# Values estimated by a neural network for real and hypothetical materials (not calculations)

Rh₂YSr (P4/mmm)
functional: ML-r²SCAN
mean linear thermal expansion at 300 K: 12 ppm/K

LaGaO₃ (100) [Pnma] covered by GaP (110) [F4̄3m], coincidence cell 2
functional: ML-r2SCAN+rVV10 with HSE06 band edges
valence offset (film less substrate): 3.5 eV

Cd₂Mg₂As₂Te (R3̄m), interstitial chlorine atom
functional: an ML model of the study of a defect (r2SCAN, against HSE06's band edges)
remark: further charges may be stable
defect's formation energy in mid-gap, under the growth that favours it: 2.3 eV

SnCu₂SeO₂ (Cmc2₁)
functional: ML-r²SCAN
remark: without LO-TO splitting
top optical phonon: 575 cm-1

TiRh₃ deposited on AlGaAs₂ (110)
functional: ML-r²SCAN
interface energy: 0.3 J/m²

Ni with C in solid solution (600 K)
functional: ML-r²SCAN
free energy of segregation to grain boundaries: -0.8 eV

Hf₂O₃ (P4₂/nmc)
functional: ML-r²SCAN
bulk modulus: 247 GPa

PdSe₂ monolayer/Ca₂N interface
functional: ML-r2SCAN+rVV10
unrelaxed work of separation: 2.7 J/m²

CuInTeS (Cc)
functional: ML-r²SCAN
remark: without LO-TO splitting
top optical phonon: 291 cm-1

bilayer NiAl2Te4
functional: ML-r2SCAN+rVV10
remark: this method failed a lab check
work of separation: 0.26 J/m²

IrRuO₅ (C222₁)
functional: ML-r2SCAN+U
bulk modulus: 157 GPa

Re(0001) on PbWO4(101) (scheelite structure)
functional: ML-r2SCAN+rVV10
remark: this method failed a lab check
work of separation: 0.8 J/m²

monolayer PtSe2 on Rh(100)
functional: ML-r2SCAN+rVV10 with HSE06 band edges
remark: this method failed a lab check
electron barrier: 1.1 eV

FrNaS (Pnma)
functional: ML-r²SCAN
predicted band gap: 2.6 eV

V₃GaO₉ (C2/c), vanadium–gallium anti-site defect pair, charge: 0
functional: ML-r2SCAN+U
energy to exchange two nearby atoms: 2.0 eV

Ni₂CoTi₃P₆O₂₄ (R3)
functional: ML-r2SCAN+U
hole mass: 15 m_e

Nb (P63/mmc), dilute Hf solute
functional: ML-r²SCAN
heat of solution from its element: 0.2 eV

ZrTmLiSe₄ (P4₁22), neutral lithium vacancy defect, Li-rich
functional: ML-r2SCAN+rVV10
defect formation energy: 3.2 eV

junction between InₓAl₁₋ₓAs (x = 0.6875) and In₀.₁₂₅Al₀.₆₂₅Ga₀.₂₅As₀.₃₁₂₅Sb₀.₆₈₇₅, strained to InP (001)
functional: ML-HSE06 with spin–orbit coupling
remark: this method failed a lab check
electron barrier from the first layer into the second: 0.8 eV

SnMg₂B₆H₂O₁₃ (P2₁/c)
functional: ML-r2SCAN, quasi-harmonic to first order
mean linear thermal expansion at 300 K by r2SCAN: 5 10⁻⁶/K

Ba₃Si₂As₄ (C2/c), oxygen at the arsenic position
functional: ML-HSE06
remark: further charges may be stable
transition level above valence band (+1/0): 1.3 eV

Pd₆BP (R3̄)
functional: ML-r²SCAN
plasma frequency: 3.6 eV

Al₂N₃H₃ (P2₁)
functional: ML-r²SCAN
shear modulus: 40 GPa

Ti₂HfO(313̄) surface (C2/c)
functional: ML-r²SCAN
work function: 3.7 eV

BiOBr monolayer/Tl (101̄0) interface
functional: ML-r2SCAN+rVV10 with HSE06 band edges
remark: this method failed a lab check
electron barrier: -0.5 eV

P63/mmc Ta3AlC2(0001) on Fd-3m Ge(100)
functional: ML-r2SCAN+rVV10
remark: this method failed a lab check
work of separation: 3.4 J/m²

Hf3Co4Fe2Au3 (I4/mmm)
functional: ML-r²SCAN
energy of formation: -0.3 eV/atom

Os(0001) on Ga2O3(0001) (corundum structure)
functional: ML-r2SCAN+rVV10 with HSE06 band edges
electron barrier: 2.0 eV

V₆ScSiO₁₅(010) surface (Cmmm)
functional: ML-RPBE
adsorption energy of O by RPBE: 1.2 eV

PtCa₃O₆ (R3̄)
functional: ML-r²SCAN
remark: without LO-TO splitting
top optical phonon: 663 cm-1

AgZn on AlN(000-1)
functional: ML-r2SCAN with HSE06 band edges
remark: this method failed a lab check
electron barrier: 3.6 eV

IO₂Cl(101) surface (P2₁2₁2₁)
functional: ML-r2SCAN+rVV10
surface energy: 0.3 J/m2